Estimated by a model fitted to DFT

* crystalline InGaZnO4, with Ga and Zn ordered in rows, first-neighbour pair formed by the Zr_Zn substitutional defect and the Nb-on-Zn substitution: estimated HSE06 (remark: shallow levels aren't counted) position of the +5/+4 level above the VBM 1.72 eV
* 4H-SiC (P63mc), Zr_C-V_C pair: ML-HSE06 (remark: shallow levels aren't counted) energy of the -1/-2 transition above the valence band top 2.86 eV
* orthorhombic Si2N2O, complex of a S atom occupying a N site and an extra, interstitial Co atom: ML-predicted HSE06 (remark: shallow levels aren't counted) transition level above valence band (+1/0) 3.72 eV
* zinc-blende BN, Si_B-Ti_B complex: ML-estimated HSE06 (remark: shallow levels aren't counted) +2/+1 level, VBM-referenced 2.91 eV
* hexagonal GaN, single Sr atom replacing Ga and C substituting for N on neighbouring sites: estimated HSE06 (remark: shallow levels aren't counted) E(-1/-2) − E_VBM 2.38 eV
* monoclinic ZrO2, nearest-neighbour pair of Hf occupying one Zr site and a single C interstitial: surrogate HSE06 (remark: shallow levels aren't counted) transition level above valence band (0/-1) 3.56 eV
* wurtzite ZnO (P63mc), Ag occupying one Zn site as a nearest neighbour of the Cu-on-Zn substitution: surrogate HSE06 (remark: shallow levels aren't counted) (+1/0) level measured from the valence band maximum 0.27 eV
* beta-Ga2O3, first-neighbour pair formed by one Sb atom in place of a host Ga atom and a single Al atom replacing Ga: estimated HSE06 (remark: shallow levels aren't counted) transition level above valence band (+2/0) 3.39 eV
* α-Al2O3, one Hf atom in place of a host Al atom in the first coordination shell of Sn on the Al sublattice: ML-predicted HSE06 (remark: shallow levels aren't counted) position of the -1/-2 level above the VBM 7.46 eV
* bixbyite In2O3, complex of a Cd atom occupying an In site and Zn at an In site: surrogate HSE06 (remark: shallow levels aren't counted) location of ε(+1/0) above the valence band edge 0.56 eV
* wurtzite AlN (P63mc), Te on N's site next to Zn on Al's site: ML-estimated HSE06 (remark: shallow levels aren't counted) (+1/0) level measured from the valence band maximum 1.46 eV
* α-quartz SiO2, Sc_Si-Cu_i complex: estimated HSE06 (remark: shallow levels aren't counted) energy of the +1/0 transition above the valence band top 2.48 eV